Fe2SiB2(100) surface (P4/mbm) by ML-r2SCAN meta-GGA => surface energy γ 2.16 J m-2
Sb6O(11-21) surface (P-31m) by ML-r2SCAN+rVV10 => surface energy γ 0.37 J m-2